formula & symmetry & method & ionic dielectric constant \\
\hline
CdZnS2 & R-3m & ML-DFT-r2SCAN & 23.6 \\
Ag$_3$Zn$_8$PSe$_6$S$_6$ & P4/n, no. 85 & ML-r2SCAN and r2SCAN+rVV10 & 3.93 \\